Machine-learning estimates, not calculations

[estimated r2SCAN+rVV10] P-3m1 Ta2C(10-10) on Immm RbO(011) (remark: this method failed a lab check: work of separation): ideal work of separation = 2.4 J m-2
[estimated r2SCAN+rVV10] cubic HoTl(111) grown on hexagonal Cr₂AlC(0001): ideal work of separation = 3.2 J m-2